# Estimates from a network trained on simulations for known or invented materials

formula	functional	remark	result
Al0.125Ga0.875Sb/In0.375Al0.625As0.5625Sb0.4375 on InAs(001)	ML-HSE06 + spin-orbit coupling	this method failed a lab check	electron barrier from Al0.125Ga0.875Sb into In0.375Al0.625As0.5625Sb0.4375 0.0 eV
InAlAs (6.25% In)/InAlP (37.5% In) heterostructure on Zn0.25Mg0.75S(001)	ML-HSE06 + spin-orbit coupling	this method failed a lab check	electron barrier from In0.0625Al0.9375As into In0.375Al0.625P 0.0 eV
HgZnSe (62.5% Hg)/Zn0.875Mg0.125S0.5Se0.5 heterostructure on In0.75Al0.25As(001)	ML-HSE06 + spin-orbit coupling	this method failed a lab check	electron barrier from Hg0.625Zn0.375Se into Zn0.875Mg0.125S0.5Se0.5 1.3 eV
In0.125Ga0.875As0.75P0.25/Al0.75Ga0.25As0.5625Sb0.4375 heterostructure on InP(001)	ML-HSE06 + spin-orbit coupling	this method failed a lab check	electron barrier from In0.125Ga0.875As0.75P0.25 into Al0.75Ga0.25As0.5625Sb0.4375 0.7 eV
InGaSb (25% In)/Al0.6875Ga0.3125As0.3125Sb0.6875 heterostructure on InP(110)	ML-HSE06 + spin-orbit coupling	this method failed a lab check	electron barrier from In0.25Ga0.75Sb into Al0.6875Ga0.3125As0.3125Sb0.6875 0.3 eV
InAlP (68.75% In)/In0.0625Al0.75Ga0.1875As heterostructure on GaAs(001)	ML-HSE06 + spin-orbit coupling	this method failed a lab check	electron barrier from In0.6875Al0.3125P into In0.0625Al0.75Ga0.1875As 0.0 eV
GaSb/In0.8125Al0.1875As0.875Sb0.125 heterostructure on In0.375Al0.625As(001)	ML-HSE06 + spin-orbit coupling	this method failed a lab check	electron barrier from GaSb into In0.8125Al0.1875As0.875Sb0.125 -0.7 eV
AlAs/In0.5Al0.375Ga0.125P on GaAs(001)	ML-HSE06 + spin-orbit coupling	this method failed a lab check	electron barrier from AlAs into In0.5Al0.375Ga0.125P 0.1 eV
SiGe (87.5% Ge)/SiGe (15.625% Ge) heterostructure on In0.5Al0.5As(001)	ML-HSE06 + spin-orbit coupling	this method failed a lab check	electron barrier from Si0.125Ge0.875 into Si0.84375Ge0.15625 -0.4 eV
AlAs/GaPSb (93.75% Sb) heterostructure on InP(110)	ML-HSE06 + spin-orbit coupling	this method failed a lab check	electron barrier from AlAs into GaP0.0625Sb0.9375 0.0 eV
InAsP (81.25% P)/InGaAs (12.5% In) heterostructure on InP(001)	ML-HSE06 + spin-orbit coupling	this method failed a lab check	electron barrier from InAs0.1875P0.8125 into In0.125Ga0.875As -0.1 eV
GeSn (9.375% Sn)/SiGe (62.5% Ge) heterostructure on Si(001)	ML-HSE06 + spin-orbit coupling	this method failed a lab check	electron barrier from Ge0.90625Sn0.09375 into Si0.375Ge0.625 -0.1 eV
GaAs/ZnSTe (31.25% Te) heterostructure on GaAs(001)	ML-HSE06 + spin-orbit coupling	this method failed a lab check	electron barrier from GaAs into ZnS0.6875Te0.3125 0.2 eV
ZnCdSe (68.75% Zn)/Cd0.0625Mg0.9375S0.8125Se0.1875 heterostructure on GaAs(110)	ML-HSE06 + spin-orbit coupling	this method failed a lab check	electron barrier from Zn0.6875Cd0.3125Se into Cd0.0625Mg0.9375S0.8125Se0.1875 0.7 eV
HgMgSe (31.25% Hg)/CdSe heterostructure on In0.625Ga0.375As0.5Sb0.5(001)	ML-HSE06 + spin-orbit coupling	this method failed a lab check	electron barrier from Hg0.3125Mg0.6875Se into CdSe -0.3 eV
GaAsSb (81.25% Sb)/In0.5Al0.5As0.75Sb0.25 heterostructure on InAs0.9375Sb0.0625(001)	ML-HSE06 + spin-orbit coupling	this method failed a lab check	electron barrier from GaAs0.1875Sb0.8125 into In0.5Al0.5As0.75Sb0.25 0.0 eV
AlPSb (93.75% Sb)/GaAsSb (81.25% Sb) heterostructure on AlSb(001)	ML-HSE06 + spin-orbit coupling	this method failed a lab check	electron barrier from AlP0.0625Sb0.9375 into GaAs0.1875Sb0.8125 -0.7 eV
AlGaSb (31.25% Al)/InAsSb (12.5% Sb) heterostructure on InAs(001)	ML-HSE06 + spin-orbit coupling	this method failed a lab check	electron barrier from Al0.3125Ga0.6875Sb into InAs0.875Sb0.125 -1.2 eV
GaSb/In0.6875Al0.3125As0.625P0.375 on In0.875Al0.125As(001)	ML-HSE06 + spin-orbit coupling	this method failed a lab check	electron barrier from GaSb into In0.6875Al0.3125As0.625P0.375 -0.4 eV
InP/In0.25Al0.75As0.125Sb0.875 heterostructure on AlAs0.375Sb0.625(001)	ML-HSE06 + spin-orbit coupling	this method failed a lab check	electron barrier from InP into In0.25Al0.75As0.125Sb0.875 0.8 eV
HgCdS (56.25% Hg)/In0.1875Al0.8125As0.9375Sb0.0625 heterostructure on Hg0.25Mg0.75Se(001)	ML-HSE06 + spin-orbit coupling	this method failed a lab check	electron barrier from Hg0.5625Cd0.4375S into In0.1875Al0.8125As0.9375Sb0.0625 1.3 eV
InAlAs (6.25% In)/InAlAs (87.5% In) heterostructure on GaAs(001)	ML-HSE06 + spin-orbit coupling	this method failed a lab check	electron barrier from In0.0625Al0.9375As into In0.875Al0.125As -0.6 eV
AlGaSb (18.75% Al)/GaAsSb (43.75% Sb) heterostructure on GaSb(110)	ML-HSE06 + spin-orbit coupling	this method failed a lab check	electron barrier from Al0.1875Ga0.8125Sb into GaAs0.5625Sb0.4375 -0.8 eV
InAsP (12.5% P)/AlAs0.3125P0.1875Sb0.5 heterostructure on InP(001)	ML-HSE06 + spin-orbit coupling	this method failed a lab check	electron barrier from InAs0.875P0.125 into AlAs0.3125P0.1875Sb0.5 0.9 eV